Calculated results with some random noise added

According to approximate HSE06 hybrid DFT, Ba on Hf's site next to Sr on Hf's site in monoclinic HfO2 (P21/c) (remark: the host may rearrange around Ba_Hf–Sr_Hf(0)) has a transition level ε(0/2-) measured from the VBM of 1.36 eV.